Learned estimates of DFT results for possibly hypothetical materials (not first-principles results):

1. NbC(100)–monolayer MoSi2N4 interface: ML-r2SCAN+rVV10 with HSE06 band edges (remark: this method failed a lab check) electron barrier 0.05 eV
2. triclinic Rb2InSb7 [No. 2], (20-3) slab: ML-r2SCAN+rVV10 ionization potential 3.94 eV
3. BaSnN2 [Pna21], Er on Ba's site: ML-hybrid DFT (HSE06) (remark: further charges may be stable; 4f levels left out) transition level above valence band (+1/0) 2.25 eV
4. orthorhombic BaGe2: ML-DD-RSH-CAM with spin-orbit coupling estimated band gap 0.98 eV
5. Sr2Y6Ag [Cmmm]: ML-DFT (r2SCAN) estimated band gap 0.00 eV
6. SrAu2Ge [Pmmn]: ML-DFT (r2SCAN) estimated band gap 0.00 eV
7. K4BN2Cl [P31m]: ML-r2SCANh static permittivity 6.42
8. rhombohedral AlNi4Ag2Sn7 [No. 160], (11-20) slab: ML-DFT (r2SCAN) work function 4.48 eV